crystal	space group	method	remark	estimated band gap [eV]
Y₄Te₃WN₄	Pbcm	ML-HSE06	-	1.30
Ge38H34Se3O3	P-1	ML-HSE06	-	1.78
SrHf₂SnPtN₂O₆	P2₁	an ML model of an optimally tuned hybrid with spin-orbit coupling	-	3.34
Ag2CdZn3Ga2S8	P1	ML-HSE06	-	2.67
zinc metatitanate	R-3	ML-GW (G0W0@r2SCAN)	-	5.05
HgS2	Pnnm	ML-GW (G0W0@r2SCAN)	-	1.70
LaGdDy3Lu3N8	R-3m	ML-HSE06	4f levels left out	0.58
ScInSnF₆	P3m1	ML-HSE06	-	4.15
LiAl2VN4	I-42m	ML-DD-r2SCANH with spin-orbit coupling	-	3.65
Ag₃V₅O₁₄	P4/nmm	ML-HSE06	-	2.17
K₄Hf₂(O₂)F₁₀	Pnnm	ML-HSE06	-	6.16
Sr₄Ge₄Al₂Cu₁₂(Cu₂)	C2	ML-HSE06	-	0.00